In place of calculations or measurements, all entries below give a machine-learned model's estimate of what the named method would yield. Some random noise has been added.

At the estimated DFT-HSE06 level, the binding energy (positive if they attract) (between neutral defects) for Sr incorporated on the Hf sublattice paired with vanadium incorporated on the Hf sublattice in zircon-type HfSiO₄ is 5.8 eV.
The binding energy (positive if they attract) (between neutral defects) for an interstitial Fe atom complexed with a substitutional Ag impurity at the Al site in 2H-aluminum nitride, according to estimated DFT-HSE06, is 4.5 eV.
Method: estimated DFT-HSE06; property: binding energy of the complex for neutral defects (energy cost of separating the pair); structure: the Fe–Mo complex (Fe_Ga–Mo_i) in beta-Ga2O3 (C2/m); value: 2.9 eV.
The estimated DFT-HSE06 data give the binding energy of the complex for neutral pair from neutral constituents (energy cost of separating the pair) for Cd on C's site next to Ru on C's site in C (Fd-3m) as about -0.2 eV.
The estimated DFT-HSE06 functional places the Eb for neutral defects (energy released on pairing) for the gold–sulfur complex (Au(i)–S(i)) in cubic diamond (carbon) at about 2.00 eV.
